A fitted model's guesses for known or invented materials (not calculations):

## hafnium germanium oxide glass (Ge/(Hf+Ge) = 0.18)
ML-r2SCAN+rVV10 results
remark: a learned potential made the glass
formation energy E_f: -3.4 eV atom⁻¹

## V₂Zn₈In₃Ga₁₁O₃₄ (space group P1̄), (11̄0) facet, from the bulk band edges
ML-HSE06 results
ionisation energy: 8.0 eV

## CaRh₅ (space group P6/mmm), (112̄1) facet
ML-r2SCAN results
surface formation energy: 1.8 J/m^2

## In₀.₇Ge₀.₁₆Al₀.₁₄Ox glass
ML-r2SCAN results
remark: a learned potential made the glass
static dielectric constant ε0: 14

## Fr₄UCoCl₁₁ (space group R3̄m)
ML-r2SCAN+U+rVV10 results
me*: 19 m_e

## aluminum yttrium oxide glass (Y/(Al+Y) = 0.07)
ML-r2SCAN with HSE06's shift results
remark: a learned potential made the glass; this method failed a lab check
estimated Tauc-plot optical bandgap: 5.7 eV

## La₀.₅Y₀.₅ScO₃/lanthanum aluminate heterostructure (substrate: La₀.₅Y₀.₅ScO₃(001))
an ML model of a dielectric-dependent hybrid + SOC results
remark: this method failed a lab check
valence band discontinuity ΔEv (positive if higher in La₀.₅Y₀.₅ScO₃): -0.2 eV

## (Cs,Th)Ox-inserted amorphous SiO₂/HfO₂ (inserted cations: 50% Cs, 50% Th)
ML-r2SCAN results
remark: a learned potential made the glass; this method failed a lab check; the HfO2 is largely crystalline
threshold voltage shift: -1.16 V

## Hf2Mg2Se (space group P4/mmm), (111) surface
ML-r2SCAN+rVV10 results
surface formation energy: 1.0 J/m^2

## LiMg6GaSe8 (space group Imm2), (010) surface
ML-r2SCAN+rVV10 results
ionisation energy: 6.1 eV

## In₀.₃₁₂₅Al₀.₁₈₇₅Ga₀.₅Sb/InAlP (In content 25%) heterostructure (substrate: GaAs(001))
ML-HSE06 + SOC results
remark: this method failed a lab check
conduction band discontinuity ΔEc (positive if higher in In₀.₂₅Al₀.₇₅P): 0.0 eV

## monolayer h-BN on Sb(01-12)
ML-r2SCAN+rVV10 with HSE06 band edges results
remark: this method failed a lab check
Schottky barrier height for electrons: 3.0 eV

## ordered ZnTe₀.₈₇₅S₀.₁₂₅ (space group C2/m)
ML-r2SCAN results
αV/3 at 300 K: 9 ppm/°C

## La₃AgSiSe₇ (space group P6₃)
ML-r2SCAN results
electronic dielectric constant: 7.5

## Ca3Rh4Te4 (space group Immm)
ML-r2SCAN results
bulk elastic modulus: 84 GPa

## VIr2Si3 (space group P4/mmm)
ML-r2SCAN results
bulk elastic modulus: 233 GPa

## monolayer SnO on Sb(0001)
ML-r2SCAN+rVV10 with HSE06 band edges results
remark: this method failed a lab check
Schottky barrier height for electrons: 1.9 eV

## non-crystalline Sn–Ge (83 at.% Sn and 17 at.% Ge)
ML-r2SCAN with HSE06's shift results
remark: a learned potential made the glass; this method failed a lab check
estimated Tauc-plot optical bandgap: 0.3 eV

## indium tin zinc oxide glass (In₀.₆₇Sn₀.₂Zn₀.₁₃O₁.₅₃₅)
ML-r2SCAN results
remark: a learned potential made the glass
static dielectric constant ε0: 16

## two-layer VNi₂Te₃
ML-r2SCAN+rVV10 results
remark: this method failed a lab check
work of adhesion (Wad): 0.36 J/m^2

## Li₄BaTe₃ (space group R3̄m)
ML-r2SCAN+rVV10 results
bulk elastic modulus: 29 GPa

## Y3TeSe2 (space group Amm2), (001) surface
ML-r2SCAN+rVV10 results
surface formation energy: 0.7 J/m^2

## Rh₂MnRu (space group P4/mmm), (001) facet
ML-r2SCAN results
work function: 4.4 eV

## NaLi₂SiO₅ (space group C2/m)
ML-r2SCAN results
high-frequency dielectric constant ε∞ (r2SCAN): 2.5